| compound | functional | density [g/cm3] |
|---|---|---|
| glassy Ge–Si–Te–S (41 at.% Ge, 25 at.% Si, 30 at.% Te and 4 at.% S) | an ML model of a learned potential | 4.55 |
| glassy Si-Al-O-N (cation ratio Si:Al = 57:43, N/(N+O) = 0.27) | an ML model of a learned potential | 2.71 |
| amorphous Mn42Ta37Si21 oxide | an ML model of a learned potential | 4.47 |
| glassy Si-La-Y-O-N (cation ratio Si:La:Y = 49:45:6, N/(N+O) = 0.21) | an ML model of a learned potential | 4.74 |
| glassy Si-Y-O-N (cation ratio Si:Y = 74:26, N/(N+O) = 0.35) | an ML model of a learned potential | 3.38 |
| glassy Ta₀.₄₈Si₀.₄₃Sr₀.₀₉Ox | an ML model of a learned potential | 4.85 |
| amorphous Mg84Si16 oxide | an ML model of a learned potential | 2.88 |
| glassy Si₀.₆₇Al₀.₁₈Y₀.₁₅Ox | an ML model of a learned potential | 2.71 |
| amorphous Si77Y18Al5 oxynitride with 36% N | an ML model of a learned potential | 3.15 |
| amorphous Ga58Se42 | an ML model of a learned potential | 4.66 |
| glassy Ga–As–Sb–S (13 at.% Ga, 34 at.% As, 15 at.% Sb and 38 at.% S) | an ML model of a learned potential | 4.20 |
| glassy Ge–Si–Te–Se (35 at.% Ge, 18 at.% Si, 30 at.% Te and 17 at.% Se) | an ML model of a learned potential | 4.53 |